Predictions of a model fitted to DFT for known or invented materials.

Cu$_3$Au(111) on Ta$_2$Si(112) by ML-r2SCAN+rVV10 (remark: this method failed a lab check) -> interfacial work of separation 3.41 J m⁻²
Pt$_3$Sn(111) on W$_2$B(101) by ML-r2SCAN+rVV10 (remark: this method failed a lab check) -> interfacial work of separation 4.32 J m⁻²
Ru(0001) on WB(112) by ML-r2SCAN+rVV10 (remark: this method failed a lab check) -> interfacial work of separation 4.99 J m⁻²
CuAu(101) on V-ended V3Si(001) (A15 structure) by ML-r2SCAN+rVV10 (remark: this method failed a lab check) -> interfacial work of separation 3.36 J m⁻²
Ni(001) on B-terminated VB$_2$(0001) by ML-r2SCAN+rVV10 (remark: this method failed a lab check) -> interfacial work of separation 5.02 J m⁻²
Ni(111) on ReB$_2$(10−10) by ML-r2SCAN+rVV10 (remark: this method failed a lab check) -> interfacial work of separation 4.88 J m⁻²
Ni(001) on TiSi-terminated Ti$_5$Si$_3$(0001) by ML-r2SCAN+rVV10 (remark: this method failed a lab check) -> interfacial work of separation 4.57 J m⁻²
Rh(001) on HfN(110) by ML-r2SCAN+rVV10 (remark: this method failed a lab check) -> interfacial work of separation 4.65 J m⁻²
Ni(001) on MoSi2(001) (molybdenum disilicide structure) by ML-r2SCAN+rVV10 (remark: this method failed a lab check) -> interfacial work of separation 4.74 J m⁻²
Ag(001) on Al-terminated Nb$_2$AlC(0001) by ML-r2SCAN+rVV10 (remark: this method failed a lab check) -> interfacial work of separation 2.66 J m⁻²
Sb(0001) on WO$_3$(−101) by ML-r2SCAN+rVV10 (remark: this method failed a lab check) -> interfacial work of separation 0.35 J m⁻²
TiAl(101) on Ta$_2$O$_5$(100) by ML-r2SCAN+rVV10 (remark: this method failed a lab check) -> interfacial work of separation 1.89 J m⁻²
Cu(111) on MgF2(101) (rutile structure) by ML-r2SCAN+rVV10 (remark: this method failed a lab check) -> interfacial work of separation 0.49 J m⁻²
La(001) on WSi$_2$(110) by ML-r2SCAN+rVV10 (remark: this method failed a lab check) -> interfacial work of separation 2.83 J m⁻²
NiAl(110) on TaN(10−11) (ε-TaN structure) by ML-r2SCAN+rVV10 (remark: this method failed a lab check) -> interfacial work of separation 2.79 J m⁻²
In(101) on La$_2$O$_3$(0001) by ML-r2SCAN+rVV10 (remark: this method failed a lab check) -> interfacial work of separation 0.62 J m⁻²
CuPd(110) on SnO2(101) (rutile structure) by ML-r2SCAN+rVV10 (remark: this method failed a lab check) -> interfacial work of separation 1.78 J m⁻²
Al(111) on RuB$_2$(210) by ML-r2SCAN+rVV10 (remark: this method failed a lab check) -> interfacial work of separation 2.77 J m⁻²
CoAl(110) on PbF$_2$(110) by ML-r2SCAN+rVV10 (remark: this method failed a lab check) -> interfacial work of separation 0.78 J m⁻²
TiN(001) on NbC(110) by ML-r2SCAN+rVV10 (remark: this method failed a lab check) -> interfacial work of separation 2.70 J m⁻²
RuAl(110) on TaN-ended TaN(0001) (ε-TaN structure) by ML-r2SCAN+rVV10 (remark: this method failed a lab check) -> interfacial work of separation 2.93 J m⁻²
Mg(0001) on InTaO4(010) (wolframite structure) by ML-r2SCAN+rVV10 (remark: this method failed a lab check) -> interfacial work of separation 1.66 J m⁻²
Ce(111) on TiC(001) by ML-r2SCAN+rVV10 (remark: this method failed a lab check) -> interfacial work of separation 2.68 J m⁻²
W(110) on BAs(110) by ML-r2SCAN+rVV10 (remark: this method failed a lab check) -> interfacial work of separation 3.28 J m⁻²